TaN (101̄1) (P6̄m2) contact to K₂HgO₂ (001) by ML-r2SCAN+rVV10 with HSE06 band edges (remark: this method failed a lab check) -> φBn 0.98 eV
junction between In₀.₃₇₅Ga₀.₆₂₅P₀.₃₇₅Sb₀.₆₂₅ and Al₀.₅₆₂₅Ga₀.₄₃₇₅As₀.₃₇₅Sb₀.₆₂₅, strained to InAs (001) by ML-HSE06+SOC (remark: this method failed a lab check) -> band offset CBM(Al₀.₅₆₂₅Ga₀.₄₃₇₅As₀.₃₇₅Sb₀.₆₂₅) − CBM(In₀.₃₇₅Ga₀.₆₂₅P₀.₃₇₅Sb₀.₆₂₅) 0.51 eV
Ba₂La₁₄In₇GaN₅ in P6̄m2 by ML-r2SCAN -> average linear thermal expansion coefficient at 300 K 11.8 ppm/°C
CaPd3Bi2 in C2/m, (001) surface by ML-r2SCAN -> WF 3.31 eV
CuFeGaRhO₅ in Cmc2₁ by ML-r2SCAN+U (remark: without LO-TO splitting) -> highest phonon wavenumber at q = 0 (without LO–TO splitting) 684 cm^-1
Na₂ZrSi₂O₇ in P1̄ by ML-r2SCAN -> estimated band gap Eg 5.35 eV
K5GdF8 in I-4 by ML-r2SCAN -> conduction-band effective mass 9.3 m_0
non-crystalline As₁₉Sb₃₇Te₃₇Se₇ by ML-r2SCAN+D3 (remark: a learned potential made the glass) -> estimated bandgap without tail states 1.02 eV
ZnSnP₂ (110) with a CaS (100) overlayer by ML-r2SCAN+rVV10 with HSE06 band edges -> band offset VBM(CaS) − VBM(ZnSnP₂) -1.12 eV
a-Dy₂O₃ in contact with 4H-SiC by ML-r2SCAN with hybrid band edges (remark: a learned potential made the glass; this method failed a lab check; 4f levels left out) -> conduction band offset (CBO, Dy₂O₃ minus 4H-SiC) -0.31 eV
V₃S (110)/Au (110), fit 2 by ML-r2SCAN+rVV10 (remark: this method failed a lab check) -> ideal work of separation 2.71 J m⁻²
dicesium tetramolybdate (Cs₂Mo₄O₁₃) in P6₃ by ML-HSE06 -> estimated band gap Eg 4.14 eV
Y₃GaS₆ in Cmc2₁, Y-site vacancy, in the growth limit that most favours this defect by ML-r2SCAN+rVV10 with HSE06 band edges (remark: further charges may be stable) -> formation energy (EF = Eg/2) 1.88 eV
Y₃ZrH₄Se₂ in C222₁ by ML-r2SCAN -> intrinsic resistivity at 300 K 53 uOhm cm
LaGe4 in Cmce by ML-r2SCAN -> estimated band gap Eg 0.00 eV
Y₂ScO₃N in R3m by ML-GW (G₀W₀@r2SCAN) -> estimated band gap Eg 3.99 eV
Lu2TiS5 in C2/m, (100) surface, from the bulk band edges by ML-r2SCAN -> ionisation energy 6.24 eV
Ba2Ni2Cu in R-3m, (0001) surface by an ML model of the study of adsorption in HSE06 (starting from r2SCAN+rVV10's structures) -> CO adsorption energy (HSE06) -0.67 eV
CaMg₃ScAl₂In₆ in Cmmm by ML-r2SCAN -> ωp 5.41 eV
RbKCa2Sb2 in P4mm by ML-r2SCAN+rVV10 -> conduction-band effective mass 0.50 m_0
Cu4Ge6Pt2O15 in Cc by ML-r2SCAN -> mh 7.0 m_0
non-crystalline 73.4BaO·26.6Ta₂O₅ by ML-r2SCAN+rVV10 (remark: a learned potential made the glass) -> elastic modulus (E) 48.9 GPa
non-crystalline Al₀.₅₉Zr₀.₂₆Hf₀.₁Y₀.₀₅O₁.₁₄N₀.₃₆ by ML-r2SCAN+rVV10 (remark: a learned potential made the glass) -> mass density (ρ) 4.77 g/cm³
P42/mnm IrO2(100) on Pm-3m LaAlO3(110) by ML-r2SCAN+rVV10 (remark: this method failed a lab check) -> ideal work of separation 2.77 J m⁻²
CaWO₄ (101) with a RbDyS₂ (112̄0) overlayer, fit 2 by ML-r2SCAN+rVV10 with HSE06 band edges (remark: 4f levels left out) -> band offset VBM(RbDyS₂) − VBM(CaWO₄) 2.46 eV
Mn₂SiO₅ in P1̄ by ML-r2SCAN+U and HSE06 -> εs 10.6
Y₂Ta₂B₂Pd₃S₁₄ in P1̄ by ML-r2SCAN -> mh 2.99 m_0
strontium selenite (SrSeO₃) in P2₁/m, Mn atom occupying a Sr lattice site by ML-r2SCAN with HSE06 band edges (remark: further charges may be stable) -> transition level ε(0/+1) measured from the VBM 1.29 eV
yttrium in iridium at 650 K by ML-r2SCAN -> free energy of solute segregation to grain boundaries -1.47 eV
Pm-3m SrTiO3(110) on Fddd Sc2S3(001) by ML-r2SCAN+rVV10 (remark: this method failed a lab check) -> ideal work of separation 1.34 J m⁻²
non-crystalline 53Ta₂O₅·47Bi₂O₃ by ML-r2SCAN (remark: a learned potential made the glass) -> low-frequency dielectric constant 25.2
Li₇Zr₆TiCo₃F₄₀ in R3̄c by ML-r2SCAN+U -> conduction-band effective mass 45 m_0